Machine-learning estimates, not calculations

At the estimated HSE06 level, a nearest-neighbor Y$_\text{Hf}$–As$_\text{Hf}$ pair in ferroelectric orthorhombic hafnium dioxide shows a binding energy (As$_\text{Hf}^{•}$ + Y$_\text{Hf}^{×}$ ⇌ (As$_\text{Hf}$-Y$_\text{Hf}$)$^{•}$, positive means attraction) of 0.41 eV. At the ML-predicted r2SCAN level, tungsten hopping between interstitial positions in tetragonal zirconium oxide (q = +2) shows a migration barrier of 2.19 eV. At the ML-HSE06 level, Mg on C's site next to O on C's site in 4H-SiC (space group P63mc) shows a binding energy (Mg$_\text{C}$′′ + O$_\text{C}^{×}$ ⇌ (Mg$_\text{C}$-O$_\text{C}$)′′, positive means attraction) of 1.45 eV. According to ML-HSE06, Ba on Al's site next to Zn on Al's site in wurtzite AlN (space group P63mc) has a binding energy (Ba$_\text{Al}^{•}$ + Zn$_\text{Al}$′ ⇌ (Ba$_\text{Al}$-Zn$_\text{Al}$)$^{×}$, positive means attraction) of 0.92 eV.